Surrogate-model predictions

P4_2/m PdS(001) covered by P4/nmm AgLaOS(001) by ML-r²SCAN+rVV10 => ideal work of separation (W_sep) 1.5 J m-2